Output of a DFT surrogate for known or invented materials

[ML-r2SCAN+rVV10 with HSE06 band edges] W(110) on LiGaO2(100) (β-NaFeO2 structure): n-SBH = 1.17 eV